Surrogate-model predictions

Q: What does estimated r2SCAN+rVV10 give for Ti3Ge(101) deposited on MgGeN2(010) (remark: this method failed a lab check: work of separation)?
A: The work of separation (WoS) is 3.2 J/m².